Estimates for ideal, clean interfaces

I4/mcm Ba3SiO5(110) on P63mc GaN(11-20) by surrogate r2SCAN+rVV10 → work of separation 1.75 J/m²
CaZn₂As₂ (101̄1) (P3̄m1) covered by Sb (0001) (R3̄m) by surrogate r2SCAN+rVV10 (remark: this method failed a lab check: work of separation) → work of separation 0.45 J/m²
RuAl (110) deposited on δ-MoN-structured MoN (101̄1) by surrogate r2SCAN+rVV10 (remark: this method has passed no lab check, and failed one on pairs that react) → work of separation 3.77 J/m²
Pd(001) on TiSi(210) (FeB structure) by surrogate r2SCAN+rVV10 (remark: this method has passed no lab check, and failed one on pairs that react) → work of separation 4.21 J/m²